Machine-learning estimates, not calculations

ScGe2(010) (Cmcm) grown on Li2Te(110) (Fm-3m) was studied in ML-estimated r²SCAN+rVV10 (remark: this method failed a lab check: work of separation), where its work of separation equals 0.64 J/m2.

Within ML-estimated r²SCAN+rVV10, Y2C(10-14) (R-3m) grown on NdPt2(110) (Fd-3m) is found to have a work of separation of 2.94 J/m2.

Within ML-estimated r²SCAN+rVV10, Fm-3m Co2MnSi(110) on Fm-3m YSe(100) is found to have a work of separation of 1.96 J/m2.

Within ML-estimated r²SCAN+rVV10, Al(111) (Fm-3m) grown on NdHg(110) (Pm-3m) is found to have a work of separation of 1.82 J/m2.

Ni2B(101) (I4/mcm) grown on CaS(100) (Fm-3m) was studied in ML-estimated r²SCAN+rVV10 (remark: this method failed a lab check: work of separation), where its work of separation equals 1.45 J/m2.

Ag(110) (Fm-3m) grown on RbNdS2(10-11) (R-3m) was studied in ML-estimated r²SCAN+rVV10 (remark: this method failed a lab check: work of separation), where its work of separation equals 0.59 J/m2.

Ta3Al2C(100) (P4132) grown on PtTe2(0001) (P-3m1) was studied in ML-estimated r²SCAN+rVV10, where its work of separation equals 1.56 J/m2.

Within ML-estimated r²SCAN+rVV10, MgAg(100) (Pm-3m) grown on BaSiO3(001) (P212121) (remark: this method failed a lab check: work of separation) is found to have a work of separation of 0.76 J/m2.

R-3m PdCoO2(0001) on P63/mmc MnAs(10-10) was studied in ML-estimated r²SCAN+rVV10, where its work of separation equals 3.18 J/m2.

Within ML-estimated r²SCAN+rVV10, Ir2Si(001) (Pnma) grown on La2O2Te(102) (I4/mmm) (remark: this method failed a lab check: work of separation) is found to have a work of separation of 1.37 J/m2.

LaSe(100) (Fm-3m) grown on Pd7Se4(010) (P21212) was studied in ML-estimated r²SCAN+rVV10, where its work of separation equals 2.34 J/m2.

Within ML-estimated r²SCAN+rVV10, VFeSb(110) (F-43m) grown on LaGaO3(100) (Pnma) is found to have a work of separation of 2.18 J/m2.

Within ML-estimated r²SCAN+rVV10, InSe(0001) (P63/mmc) grown on Sr3GeO(100) (Pnma) is found to have a work of separation of 0.78 J/m2.

Within ML-estimated r²SCAN+rVV10, TiSe2(0001) (P-3m1) grown on NiAs(10-11) (P63/mmc) is found to have a work of separation of 1.02 J/m2.

YB12(110) (Fm-3m) grown on CsAuCl3(112) (I4/mmm) was studied in ML-estimated r²SCAN+rVV10 (remark: this method failed a lab check: work of separation), where its work of separation equals 1.27 J/m2.

Within ML-estimated r²SCAN+rVV10, I4/mcm Nb5Si3(110) on Fm-3m HfO2(110) (remark: this method failed a lab check: work of separation) is found to have a work of separation of 2.13 J/m2.

Within ML-estimated r²SCAN+rVV10, Ti(0001) (P63/mmc) grown on CoPt(001) (P4/mmm) is found to have a work of separation of 6 J/m2.

Fm-3m Ca(110) on Cmcm YGe(010) was studied in ML-estimated r²SCAN+rVV10, where its work of separation equals 1.45 J/m2.

Within ML-estimated r²SCAN+rVV10, Sr2Ru3O10(100) (C2/m) grown on CuAu(101) (P4/mmm) is found to have a work of separation of 1.12 J/m2.

Within ML-estimated r²SCAN+rVV10, PtCoO2(01-12) (R-3m) grown on Ba2BiSbO6(11-20) (R-3) (remark: this method failed a lab check: work of separation) is found to have a work of separation of 1.2 J/m2.

Within ML-estimated r²SCAN+rVV10, Sr(001) in contact with rutile-structured SnO2(110) (remark: this method failed a lab check: a work of adhesion's change between two substrates) is found to have a work of separation of 2.49 J/m2.

Within ML-estimated r²SCAN+rVV10, Zr(10-10) (P63/mmc) grown on Bi(01-12) (R-3m) is found to have a work of separation of 2.5 J/m2.

Pb(111) in contact with CrB-structured TaB(101) was studied in ML-estimated r²SCAN+rVV10 (remark: this method has passed no lab check, and failed one on pairs that react), where its work of separation equals 1.96 J/m2.

LaZn5(11-21) (P6/mmm) grown on ZrRh3(111) (Pm-3m) was studied in ML-estimated r²SCAN+rVV10, where its work of separation equals 3.52 J/m2.